Source of all values: a machine-learned model estimating the named method's output, not calculations or measurements. Some random noise has been added.

Next is C on the Si sublattice placed at the In-on-Si(111) interface (remark: an idealized interface), where ML-estimated r2SCAN puts the interface segregation energy at -0.3 eV.
In ML-estimated r2SCAN, the segregation energy (negative when the best interface site is more stable than a site inside the semiconductor) associated with a single N atom replacing Ge at the interface that Ge(110) forms with Ti (remark: an idealized interface) is -4.3 eV.
The ML-estimated r2SCAN+rVV10 number for the relaxed interfacial work of separation of Ni2Si(210) (Co2Si structure) coated with CuAu(101), with N impurities at 1.3e15 cm⁻² at the boundary (remark: this method has passed no lab check, and failed one on pairs that react) is 0.6 J/m².
The ML-estimated HSE06 number for the association energy (energy released on pairing, with all species neutral) of a complex of Br on the O sublattice and Li substituting for Mg at nearest-neighbour separation in MgO (Fm-3m) is 6.0 eV.
Based on ML-estimated r2SCAN+rVV10, the relaxed adhesion energy (work per area to split the interface, minimized over which surface keeps the impurity) for the W(110)/CuAl2-type Ta2B(101) interface with Mn at a dose of 4.6e14 cm^-2 (remark: this method has passed no lab check, and failed one on pairs that react) is estimated at 5.1 J/m2.
According to ML-estimated r2SCAN, the relaxed work of adhesion for the interface between Rh(111) and delafossite-type PdCoO2(01-12) containing H at 1/2 monolayer coverage (remark: not checked against measurements) equals about 1.4 J/m².
In the ML-estimated HSE06 description of the nearest-neighbour configuration of interstitial Co and one Al atom in place of a host Ge atom in SiGe, ordered as zinc blende (the real alloy is random), the neutral binding energy (referenced to the two isolated neutral defects, positive if pairing is favoured) is 1.80 eV.
Our ML-estimated r2SCAN estimate of the interfacial work of separation for Pd(111) on Pt-ended delafossite-type PtCoO2(0001) with 6.3 O atoms per square nanometre between them (remark: not checked against measurements) is 2.5 J/m².
The ML-estimated HSE06 functional places the interstitial trapping energy for the Co interstitial trapped by a single Si2V defect in germanium (remark: all defects neutral) at about 4.3 eV.
The ML-estimated HSE06 result for the neutral-state binding energy of an extra O atom between lattice sites adjacent to Mg occupying one Ge site in Ge (Fd-3m) is about 1.35 eV.
Applied to the CuZn(110)/ZrN(001) (rock salt structure) stack with 3/4 ML of S between the layers (remark: this method has passed no lab check, and failed one on pairs that react), ML-estimated r2SCAN+rVV10 gives the relaxed interfacial work of separation as about 1.26 J/m2.
